Neural-network predictions for materials that may not exist (not first-principles results):

With ML-r2SCAN with hybrid band edges, we obtain for the Be₀.₇Hf₀.₃O₁.₃/Ga₂AsSb heterojunction (remark: a learned potential made the glass; this method failed a lab check) a conduction-band offset ΔEc (Be₀.₇Hf₀.₃O₁.₃ relative to Ga₂AsSb) of 3.2 eV.
Calculations on amorphous Al0.7Si0.3O0.66N0.66 on Ge with ML-r2SCAN with hybrid band edges (remark: a learned potential made the glass; this method failed a lab check) yield a conduction-band offset ΔEc (Al₀.₇Si₀.₃O₀.₆₆N₀.₆₆ relative to Ge) of 2.5 eV.
With ML-r2SCAN with hybrid band edges, we obtain for amorphous Zr0.6Ti0.4O2 on InGaAs2 (remark: a learned potential made the glass; this method failed a lab check) a conduction-band offset ΔEc (Zr₀.₆Ti₀.₄O₂ relative to InGaAs₂) of 1.8 eV.
Calculations on the Lu₀.₈La₀.₂O₁.₅/4H-SiC heterojunction with ML-r2SCAN with hybrid band edges (remark: a learned potential made the glass; this method failed a lab check) yield a conduction-band offset ΔEc (Lu₀.₈La₀.₂O₁.₅ relative to 4H-SiC) of 0.0 eV.
With ML-r2SCAN with hybrid band edges, we obtain for the Y₀.₉Zn₀.₁O₁.₄₅/InGaAs₂ heterojunction (remark: a learned potential made the glass; this method failed a lab check) a conduction-band offset ΔEc (Y₀.₉Zn₀.₁O₁.₄₅ relative to InGaAs₂) of 2.4 eV.
With ML-r2SCAN with hybrid band edges, we obtain for the Ge₀.₉Dy₀.₁O₁.₉₅/GaN heterojunction (remark: a learned potential made the glass; this method failed a lab check; 4f levels left out) a conduction-band offset ΔEc (Ge₀.₉Dy₀.₁O₁.₉₅ relative to GaN) of 1.0 eV.
With ML-r2SCAN with hybrid band edges, we obtain for the Si₀.₈Ta₀.₂O₂.₁/In₂AsP heterojunction (remark: a learned potential made the glass; this method failed a lab check) a conduction-band offset ΔEc (Si₀.₈Ta₀.₂O₂.₁ relative to In₂AsP) of 3.7 eV.
Calculations on the BLaO₃/single-layer WS₂ heterojunction with ML-r2SCAN with hybrid band edges (remark: a learned potential made the glass; this method failed a lab check) yield a conduction-band offset ΔEc (BLaO₃ relative to WS₂) of 3.3 eV.